Cmcm TlI(010) on Fd-3m Si(110), fit 3; ML-r2SCAN+rVV10 with HSE06 band edges; valence band offset ΔE_v (positive if lower in Si): -0.9 eV
film of CaSnF6(01-12) on CaNb2O6(100); ML-r2SCAN+rVV10 with HSE06 band edges; valence band offset ΔE_v (positive if lower in CaNb2O6): -4.8 eV
film of GaP(110) on Si2N2O(100), fit 2; ML-r2SCAN+rVV10 with HSE06 band edges; valence band offset ΔE_v (positive if lower in Si2N2O): 1.8 eV
Fm-3m MnSe(100) on Pnma SnS(100); ML-r2SCAN+rVV10 with HSE06 band edges; valence band offset ΔE_v (positive if lower in SnS): 0.3 eV
film of ZnSe2(100) on HgCdTe2(001) [zincblende (100)]; ML-r2SCAN+rVV10 with HSE06 band edges; valence band offset ΔE_v (positive if lower in HgCdTe2): -0.2 eV
film of Li3P(10-11) on AgGaS2(101); ML-r2SCAN+rVV10 with HSE06 band edges; valence band offset ΔE_v (positive if lower in AgGaS2): 1.0 eV
film of CaI2(0001) on ZnSiN2(100); ML-r2SCAN+rVV10 with HSE06 band edges; valence band offset ΔE_v (positive if lower in ZnSiN2): 0.0 eV
P61 In2Se3(10-10) on R-3m YOF(01-12); ML-r2SCAN+rVV10 with HSE06 band edges; valence band offset ΔE_v (positive if lower in YOF): 2.2 eV
film of Ba4As2O(001) on tetragonal HfO2(100); ML-r2SCAN+rVV10 with HSE06 band edges; valence band offset ΔE_v (positive if lower in HfO2): 3.4 eV
film of CdF2(111) on Ba3Nb2O8(0001); ML-r2SCAN+rVV10 with HSE06 band edges; valence band offset ΔE_v (positive if lower in Ba3Nb2O8): -3.3 eV
film of Nd2S3(100) on AlSb(110); ML-r2SCAN+rVV10 with HSE06 band edges (remark: 4f levels left out); valence band offset ΔE_v (positive if lower in AlSb): -1.4 eV
film of Ba3SiO5(110) on Cs2S3(010); ML-r2SCAN+rVV10 with HSE06 band edges; valence band offset ΔE_v (positive if lower in Cs2S3): -0.5 eV
film of RbTmS2(0001) on Cu2CdSnS4(001); ML-r2SCAN+rVV10 with HSE06 band edges (remark: 4f levels left out); valence band offset ΔE_v (positive if lower in Cu2CdSnS4): 0.7 eV
film of Bi2MgO6(100) on YCrO3(110); ML-r2SCAN+rVV10 with HSE06 band edges; valence band offset ΔE_v (positive if lower in YCrO3): -0.5 eV
film of CsF(100) on PbTe(100); ML-r2SCAN+rVV10 with HSE06 band edges; valence band offset ΔE_v (positive if lower in PbTe): -3.6 eV
Fddd Sc2Se3(001) on F-43m ZnTe(110); ML-r2SCAN+rVV10 with HSE06 band edges; valence band offset ΔE_v (positive if lower in ZnTe): -0.3 eV
R-3m BaNiF6(10-10) on Fm-3m ZrO2(111), fit 2; ML-r2SCAN+rVV10 with HSE06 band edges; valence band offset ΔE_v (positive if lower in ZrO2): -2.8 eV
film of Cu2ZnSiS4(010) on BP(111)B; ML-r2SCAN+rVV10 with HSE06 band edges; valence band offset ΔE_v (positive if lower in BP): -0.7 eV
film of hexagonal CdSe(0001)A on Ge(100); ML-r2SCAN+rVV10 with HSE06 band edges; valence band offset ΔE_v (positive if lower in Ge): -1.4 eV
film of RbTmS2(10-11) on AgAlTe2(101), fit 2; ML-r2SCAN+rVV10 with HSE06 band edges (remark: 4f levels left out); valence band offset ΔE_v (positive if lower in AgAlTe2): -1.0 eV
film of Ba2MgWO6(111) on BaI2(001); ML-r2SCAN+rVV10 with HSE06 band edges; valence band offset ΔE_v (positive if lower in BaI2): -0.9 eV
P-3m1 Ba5Ta4O15(0001) on P63/mmc InGaO3(0001); ML-r2SCAN+rVV10 with HSE06 band edges; valence band offset ΔE_v (positive if lower in InGaO3): 2.0 eV
film of CuAlS2(110) on CuScO2(11-20); ML-r2SCAN+rVV10 with HSE06 band edges; valence band offset ΔE_v (positive if lower in CuScO2): 0.6 eV
film of hexagonal MoS2(0001) on MgAl2C2(0001); ML-r2SCAN+rVV10 with HSE06 band edges; valence band offset ΔE_v (positive if lower in MgAl2C2): -0.8 eV
film of LiBr(100) on HfSiO4(101); ML-r2SCAN+rVV10 with HSE06 band edges; valence band offset ΔE_v (positive if lower in HfSiO4): 1.3 eV
film of LiCl(100) on TeO2(100); ML-r2SCAN+rVV10 with HSE06 band edges; valence band offset ΔE_v (positive if lower in TeO2): -0.5 eV
film of MgF2(100) on SrMg2Bi2(0001); ML-r2SCAN+rVV10 with HSE06 band edges; valence band offset ΔE_v (positive if lower in SrMg2Bi2): -7.2 eV
film of hexagonal CdSe(11-20) on CdZnTe2(100) [zincblende (110)]; ML-r2SCAN+rVV10 with HSE06 band edges; valence band offset ΔE_v (positive if lower in CdZnTe2): -0.7 eV
film of TiS3(001) on YNiBi(110), fit 2; ML-r2SCAN+rVV10 with HSE06 band edges; valence band offset ΔE_v (positive if lower in YNiBi): -0.7 eV
film of SrCO3(001) on ZnO(10-10); ML-r2SCAN+rVV10 with HSE06 band edges; valence band offset ΔE_v (positive if lower in ZnO): -0.9 eV
film of cubic ZnS(110) on GeS(001); ML-r2SCAN+rVV10 with HSE06 band edges; valence band offset ΔE_v (positive if lower in GeS): -1.1 eV
film of GeS(100) on MgMoO4(110); ML-r2SCAN+rVV10 with HSE06 band edges; valence band offset ΔE_v (positive if lower in MgMoO4): 3.0 eV